# Machine-learning estimates for possibly hypothetical materials

ML-HSE06 hybrid DFT gives the N_O defect in rhombohedral Li₈PbO₆ [R3̄, no. 148] (remark: further charges may be stable) a transition level ε(0/1-) measured from the VBM of 2.35 eV.